Neural-network predictions for materials that may not exist (not calculations)

1. HfTaAsH15O5F18 in C2/c: ML-HSE06 predicted E_gap 2.39 eV
2. Mo3B2 (201)/SrN6 (011) junction: ML-r2SCAN+rVV10 (remark: this method failed a lab check) work of separation (WoS) 1.32 J/m2